ML-r²SCAN+rVV10 predicts that a neutral Ag vacancy in Cs12Ag5CuGeTa5Te5Se19 (P1) has a change of the net moment by a vacancy of 0.775 μB.

ML-r2SCAN meta-GGA gives a neutral V_Se center in tetragonal YIn2Se4 (P4/nnc) a change of the net moment by a vacancy of 0.001 μB.

ML-r2SCAN meta-GGA predicts that a neutral V_O center in monoclinic Ag2InCoO4 (P2/m) has a change of the net moment by a vacancy of 0.003 μB.

ML-r²SCAN+rVV10 gives a neutral V_Se center in rhombohedral F2Te2Se (R-3m) a change of the net moment by a vacancy of -0.004 μB.

ML-r²SCAN+rVV10 gives a neutral V_Zn center in tetragonal AgCuZnSnTe4 (I-4) a change of the net moment by a vacancy of -0.001 μB.

ML-r2SCAN meta-GGA gives a neutral V_Cu center in hexagonal ZrY3CuAu3GaSi3 (P63/mmc) a change of the net moment by a vacancy of 0.001 μB.

ML-r2SCAN meta-GGA predicts that a neutral V_N center in tetragonal Ti13Ga2NbN16 (P4/mmm) has a change of the net moment by a vacancy of 0.000 μB.

ML-r²SCAN+rVV10 predicts that a neutral V_Ag center in tetragonal AuFrAgInSe4 (I-4) has a change of the net moment by a vacancy of 0.003 μB.

ML-r2SCAN meta-GGA predicts that a neutral V_Ac center in rhombohedral Ac2CN (R-3m) has a change of the net moment by a vacancy of 0.003 μB.

ML-r²SCAN+rVV10 predicts that a neutral Te vacancy in CdGaAsTe (R3m) has a change of the net moment by a vacancy of 0.000 μB.

ML-HSE06 hybrid DFT predicts that a neutral O vacancy in Na2SiWO6 (R3) has a change of the net moment by a vacancy of 0.034 μB.

ML-r2SCAN meta-GGA predicts that a neutral O vacancy in Sr3MnO5 (I4/mcm) has a change of the net moment by a vacancy of 0.985 μB.

ML-r2SCAN meta-GGA predicts that a neutral V_O center in monoclinic BaCoRuO5 (C2/c) has a change of the net moment by a vacancy of 0.027 μB.

ML-r2SCAN meta-GGA gives a neutral V_Cd center in rhombohedral Ca5CdNiSe7 (R3m) a change of the net moment by a vacancy of 0.009 μB.

ML-r2SCAN meta-GGA gives a neutral V_S center in tetragonal CuYSnS4 (I-4) a change of the net moment by a vacancy of 0.000 μB.

ML-r2SCAN meta-GGA predicts that a neutral V_Co center in orthorhombic In3Fe4Co4Sn2Sb3Rh4 (Cmmm) has a change of the net moment by a vacancy of -0.373 μB.

ML-r2SCAN meta-GGA predicts that a neutral V_O center in tetragonal RbSr2Nb3O10 (P4/mbm) has a change of the net moment by a vacancy of 0.017 μB.

ML-r2SCAN meta-GGA gives a neutral V_O center in tetragonal Mg3Ta2O7 (I4/mmm) a change of the net moment by a vacancy of 0.004 μB.

ML-r2SCAN meta-GGA predicts that a neutral V_C center in orthorhombic Ti3CrMo2Rh2C4 (Imm2) has a change of the net moment by a vacancy of 0.080 μB.

ML-r2SCAN meta-GGA predicts that a neutral V_O center in monoclinic Sc5Mo2O12 (C2/m) has a change of the net moment by a vacancy of 0.841 μB.

ML-r²SCAN+U predicts that a neutral O vacancy in Gd2FeGaO6 (P21/c) has a change of the net moment by a vacancy of 0.005 μB.

ML-r2SCAN meta-GGA predicts that a neutral V_O center in rhombohedral Ac4Be3O9 (R32) has a change of the net moment by a vacancy of -0.002 μB.

ML-r²SCAN+rVV10 predicts that a neutral V_Pt center in trigonal RuPt2SnBi2 (P-3m1) has a change of the net moment by a vacancy of 0.003 μB.

ML-r²SCAN+U gives a neutral V_O center in monoclinic Zn2MgTeO6 (P2/m) a change of the net moment by a vacancy of -0.001 μB.

ML-r2SCAN meta-GGA predicts that a neutral V_O center in tetragonal Sr3In2O6 (I4/mmm) has a change of the net moment by a vacancy of 0.000 μB.

ML-r²SCAN+U predicts that a neutral V_Se center in monoclinic Ba3TiPo3Se2O9 (C2) has a change of the net moment by a vacancy of 0.003 μB.

ML-r2SCAN meta-GGA gives a neutral V_In center in tetragonal CaAuIn5 (P4/mmm) a change of the net moment by a vacancy of 0.001 μB.

ML-HSE06 hybrid DFT gives a neutral V_O center in monoclinic Cs4MgGa3Ti3O12(AsO4) (P21) a change of the net moment by a vacancy of 0.000 μB.

ML-r2SCAN meta-GGA gives a neutral O vacancy in Fr2CaOsO6 (Fm-3m) a change of the net moment by a vacancy of 0.852 μB.

ML-r2SCAN meta-GGA predicts that a neutral V_O center in cubic Ca2PbTiO6 (Fm-3m) has a change of the net moment by a vacancy of -0.001 μB.

ML-r²SCAN+rVV10 predicts that a neutral V_S center in orthorhombic Hg4TeS3 (Pmm2) has a change of the net moment by a vacancy of -0.002 μB.

ML-r2SCAN meta-GGA predicts that a neutral V_N center in orthorhombic USiN2 (Pnma) has a change of the net moment by a vacancy of 0.741 μB.